These calculated values have been blurred a little, so none is exact.

Turning to As migration by the vacancy mechanism in NiSi2 (Fm-3m, fluorite-type, on Si's site, paired with a vacancy of Si), the approximate r2SCAN meta-GGA energy of the highest saddle point for an impurity jump amounts to about 1.17 eV.
For diffusion of the Zr_Ni-V_Ni complex in orthorhombic NiSi, approximate r2SCAN meta-GGA gives the energy of the highest saddle point for an impurity jump as about 0.5 eV.
The energy of the highest saddle point for an impurity jump for diffusion of the Ag_Ti-V_Ti complex in hcp Ti, according to approximate r2SCAN meta-GGA, is about 1.2 eV.
The entry for diffusion of the Sn_Ru-V_Ru complex in Ru records the approximate r2SCAN meta-GGA energy of the highest saddle point for an impurity jump as 1.12 eV.
Note that the approximate HSE06 hybrid DFT energy of the highest saddle point for an impurity jump for Si migration by the vacancy mechanism in SnO2 (P42/mnm, rutile, on Sn's site, paired with a vacancy of Sn, charge -4) is 2.0 eV.
Within the approximate HSE06 hybrid DFT approximation, the energy of the highest saddle point for an impurity jump for diffusion of the Cd_Mg-V_Mg complex in MgO (magnesium oxide) (doubly negative) takes the value about 1.24 eV.
The energy of the highest saddle point for an impurity jump that approximate HSE06 hybrid DFT assigns to Zr migration by the vacancy mechanism in GaSb (F-43m, zinc-blende, on Ga's site, paired with a vacancy of Ga, charge -2) is 0.94 eV.
The energy of the highest saddle point for an impurity jump obtained with approximate r2SCAN meta-GGA for Se migration by the vacancy mechanism in ZnS (F-43m, zinc-blende, on S's site, paired with a vacancy of S, charge +2) is 1.53 eV.
For diffusion of the Nb_W-V_W complex in W, we find the approximate r2SCAN meta-GGA energy of the highest saddle point for an impurity jump to be 1.40 eV.
The entry for Sn migration by the vacancy mechanism in InP (F-43m, zinc-blende, on In's site, paired with a vacancy of In, charge -2) records the approximate r2SCAN meta-GGA energy of the highest saddle point for an impurity jump as about 2.04 eV.
Next is Ga migration by the vacancy mechanism in Y2O3 (Ia-3, bixbyite, on Y's site, paired with a vacancy of Y, charge -3), where approximate HSE06 hybrid DFT puts the energy of the highest saddle point for an impurity jump at 1.59 eV.
Entry for diffusion of the N_C-V_C complex in diamond-cubic C (singly negative, unpaired electrons: 2) (remark: If the spin changes on the way, to 0 unpaired electrons, the barrier in r2SCAN could be as low as 5.76 eV; If the spin changes on the way, to 0 unpaired electrons, the barrier in HSE06 could be as low as 6.05 eV, or lower if opposite spins part): approximate r2SCAN meta-GGA energy of the highest saddle point for an impurity jump = 5.00 eV.
In the approximate HSE06 hybrid DFT description of diffusion of the B_Sc-V_Sc complex in bixbyite Sc2O3 (triply negative), the energy of the highest saddle point for an impurity jump is 2.11 eV.
Using approximate r2SCAN meta-GGA, we find that the energy of the highest saddle point for an impurity jump for diffusion of the Ti_Ir-V_Ir complex in Ir is about 1.2 eV.
For a system consisting of diffusion of the Zr_Y-V_Y complex in rhombohedral YOF (doubly negative) (remark: In r2SCAN the search met a form with two or more host atoms on other elements' sites, 3.0 eV under the path's top), the approximate r2SCAN meta-GGA energy of the highest saddle point for an impurity jump is about 3.53 eV.
